| Formula | Symmetry | Method | Cohesive energy [eV/atom] |
|---|---|---|---|
| Li10Ge2Te3S4 | No. 164 | ML-r2SCAN+rVV10 | 3.46 |